Estimates, from a fitted model

For each compound: ML-estimated band gap energy [eV]; ML-estimated bulk modulus K [GPa]
MoBaSe<sub>4</sub>: 1.42 26.8
DyGa<sub>0.04</sub>In<sub>2.96</sub>S<sub>6</sub>: 1.30 71
CdS<sub>0.97</sub>O<sub>0.03</sub>: 2.36 62
SrTi<sub>0.92</sub>Zr<sub>0.08</sub>O<sub>3</sub> (Pm-3m): 3.23 169
Mg<sub>3</sub>Sb<sub>1.54</sub>Bi<sub>0.46</sub>: 0.39 41.1
In<sub>0.05</sub>Ga<sub>0.95</sub>As<sub>0.9</sub>P<sub>0.1</sub>: 1.46 74
Ca0.2Ba0.8GdAlO4: 5.99 130
MoFe<sub>3</sub>O<sub>7</sub>: 2.02 114
Sb3ClO4: 3.12 29.6
Hg<sub>3</sub>Ge<sub>2</sub>As<sub>2</sub>S<sub>8</sub>: 2.17 27.4
MgIr<sub>2</sub>As<sub>2</sub>O<sub>10</sub>: 1.44 114
Zn<sub>0.3</sub>Ga<sub>0.7</sub>P<sub>0.74</sub>Te<sub>0.26</sub>: 1.95 74
Tl2HfI6: 2.42 14.7
TlInO2: 2.38 86
P<sub>3</sub>Ag<sub>7</sub>Cr<sub>2</sub>Ru<sub>2</sub>S<sub>20</sub>: 1.09 41.6
Pd<sub>0.41</sub>Bi<sub>0.59</sub>SeI: 0.87 20.7